Properties predicted by machine learning for possibly hypothetical materials (not calculations):

ML-HSE run on KRb2V3O9 (P-1) finished: optical anisotropy Δn = 0.110
ML-r2SCAN+rVV10 run on Ca2NbAuSe2 (Cmcm) finished: ε′(633 nm) = 5.1